Machine-learning estimates, not calculations

Crystal  Symmetry  Case  Functional  Remark  Result
monoclinic HfO<sub>2</sub>  -  Be<sub>i</sub>-F<sub>O</sub>  ML-HSE06 hybrid DFT  shallow levels aren't counted  (3+/1+) transition level above the valence band 4.03 eV
wurtzite BeO  P63mc  As on O's site next to Si on Be's site  surrogate HSE06 hybrid DFT  shallow levels aren't counted  (1+/1-) transition level above the valence band 7.09 eV
diamond cubic Si  Fd-3m  Pd on Si's site next to interstitial vanadium (V, which isn't a vacancy)  surrogate HSE06 hybrid DFT  shallow levels aren't counted  (2+/1+) double donor level above the valence band 0.04 eV
anatase (TiO<sub>2</sub>)  -  Si<sub>Ti</sub>-Cl<sub>O</sub>  estimated HSE06 hybrid DFT  shallow levels aren't counted  (3+/1+) transition level above the valence band 1.26 eV